P-62m Pt2Ge(10-10) on Fm-3m Cu(100), fit 2
functional: ML-r2SCAN+rVV10
remark: this method failed a lab check
ideal work of separation (W_sep): 3.24 J m⁻²